- TiSe(10-10) (P63/mmc)/Zr5Al3C(0001) (P63/mcm), fit 3: ML-r2SCAN+rVV10 (remark: this method failed a lab check) ideal work of separation (W_sep) 2.15 J/m^2
- TaB2(0001) (P6/mmm)/Si3N4(0001) (P63/m), fit 2: ML-r2SCAN+rVV10 (remark: this method failed a lab check) ideal work of separation (W_sep) 4.03 J/m^2